Read every value below as a machine-learned estimate of what the stated method would give, not as a calculation or measurement. Some random noise has been added.

When the Pd(111)/delafossite-type PtCoO2(01-12) interface with a sheet density of 8.7e14 O atoms per cm² (remark: this method has passed no lab check, and failed one on pairs that react) is treated with ML-r2SCAN+rVV10, the relaxed work of separation (impurity left on the energetically preferred surface) is 1.9 J/m2.
For a film of Rh(111) on zircon-type ZrSiO4(100) with Al at a dose of 8.9e14 cm^-2 at the interface (remark: not checked against measurements), the ML-r2SCAN separation energy per unit area (after relaxation, impurity kept on the side that minimizes the energy) is about 1.0 J/m2.
Entry for the Pd(001)/rutile-type RuO2(100) interface with 0.82 ML of S (remark: not checked against measurements): ML-r2SCAN work of adhesion (energy per area to part the interface into relaxed surfaces, leaving the impurity where the energy is lower) = 0.20 J/m2.
Result for W(110) deposited over 6.6 atoms/nm² of C on SrO-ended SrTiO3(001) (cubic perovskite structure) (remark: not checked against measurements), ML-r2SCAN level, impurity-modified work of separation: about 0.87 J/m2.
